Surrogate-model predictions

Within ML-HSE06, Y migration by the vacancy mechanism in SiC (space group F-43m) (3C, on C's site, paired with a vacancy of C, charge +1) is found to have an energy barrier for diffusion (excluding formation) of 6.12 eV.